# Neural-network predictions for possibly hypothetical materials (not first-principles results)

When amorphous Te64La19Ta17 oxide is calculated with ML-r²SCAN with HSE06's shift (remark: a learned potential made the glass; this method failed a lab check), the predicted E_Tauc is 3.82 eV.
We ran ML-r²SCAN+rVV10 with HSE06 band edges on a Mg(10-11) (P6₃/mmc)/Er₂O₂Se(01-11) (P-3m1) stack (remark: this method failed a lab check; 4f levels left out) and found that its n-type barrier height is 0.74 eV.